Estimates, from a fitted model

# ML-estimated enthalpy of formation ΔH_f [eV/atom]; ML-estimated melting point [kelvin]; ML-estimated thermal conductivity [W/(m K)]; ML-estimated Debye temperature [K]; ML-estimated highest phonon frequency [meV]
H3 K1 Li2 Se3 = -0.78 580 1.63 200 275
Al2 Pd2 Si1 Tm1 = -0.9 1700 17.2 340 50.5
AuI3 [P21/c] = -0.06 500 0.71 100 22.8
SrBi2CuO5 = -1.6 1300 1.81 270 80.1
Ca1 Cs2 Cu1 F10 Ni2 = -2.8 1200 1.39 280 76.5
Zr2MnPd intermetallic = -0.42 1500 13.3 260 28.3
CsF2 = -2.0 580 0.94 140 58.5
NBr [I4/mmm] = 0.23 240 2.08 120 124
ZnPd3 = -0.36 1500 56 290 26.7
Ba3La4S9 (barium lanthanum sulfide) = -2.5 1900 1.22 250 38.3
Cs2Cd5Cl12 (cesium cadmium chloride) = -1.6 830 0.69 160 36.3
Mn1 N1 Na1 O1 = -1.1 1200 5.4 450 113
Mg17Sb4 (magnesium antimonide) [No. 216] = -0.21 900 32.2 290 31.4
Ca0.81Y0.06F2.19 (calcium yttrium fluoride) = -3.9 1200 2.44 430 59.7
LaCo2Si (lanthanum cobalt silicide) = -0.52 1600 14.3 290 43.9
NiPt3 intermetallic = -0.05 1800 61 280 26.4
Ba1 Cl1 O3 V1 = -2.8 1300 1.99 290 118
Rb2HfO3 (rubidium hafnium oxide) [No. 15] = -2.8 1500 1.67 250 82.4
AuS2 (gold sulfide) = -0.02 880 7.0 190 52.3
SrGdI5 (strontium gadolinium iodide) = -1.7 900 0.53 120 19.5
Ni3P2 (nickel phosphide) = -0.53 1400 20.2 410 53.3
K7Hf3Sb2F25 = -3.3 900 0.94 250 72.3
HfSr intermetallic = 0.07 1400 13.2 160 17.3
La3Au22 intermetallic = -0.35 1400 30.4 160 19.7
DyAlN2 (dysprosium aluminum nitride) = -1.7 2200 6.7 490 95.1
O12 S1 Yb6 = -3.4 2100 3.41 390 105
InO3 (indium oxide) = -1.1 1200 5.8 380 116
Li3Al4P5 = -0.8 1800 9.1 510 57.7
Co3RhO6 (cobalt rhodium oxide) = -1.2 1400 6.4 470 84.7
Ba2 H1 O6 Re1 = -2.4 1300 1.47 240 224
Cs2 Mn2 O11 Te3 = -1.6 1300 1.84 320 96.1
Hf2Pt intermetallic = -0.9 2300 12.5 230 22.3